According to ML-r²SCAN, ZnNi$_{10}$Sn (Immm) has a calculated density of 9.3 g/cm^3.

At the ML-r2SCAN+U+rVV10 level, AuCrO$_{2}$ (R-3m) shows a calculated density of 9.7 g/cm^3.

According to ML-r2SCAN+rVV10, ScSbTe (P4/nmm) has a calculated density of 6.41 g/cm^3.

According to ML-r²SCAN, MgY$_{2}$Pd$_{9}$ (P4/mmm) has a calculated density of 9.7 g/cm^3.

According to ML-r²SCAN, La$_{2}$RhIrGa$_{4}$ (Amm2) has a calculated density of 8.85 g/cm^3.

At the ML-r²SCAN level, Sc$_{5}$Ti$_{5}$P$_{5}$Se$_{3}$S$_{2}$ (R3m) shows a calculated density of 4.38 g/cm^3.

According to ML-r²SCAN, WRu$_{2}$Ir (Cmcm) has a calculated density of 16.9 g/cm^3.

According to ML-r2SCAN+rVV10, Cs$_{2}$LaPuTe$_{4}$ (P2/m) has a calculated density of 5.78 g/cm^3.

At the ML-r2SCAN+rVV10 level, MgPtMoO$_{6}$ (P6$_{3}$22) shows a calculated density of 6.88 g/cm^3.

According to ML-r²SCAN, Ca$_{3}$MoN$_{3}$ (Cmcm) has a calculated density of 3.80 g/cm^3.

At the ML-r²SCAN level, Bi(SiN2)F (Cmcm) shows a calculated density of 7.05 g/cm^3.

At the ML-r²SCAN level, ScZr4Zn5 (P4/mmm) shows a calculated density of 6.68 g/cm^3.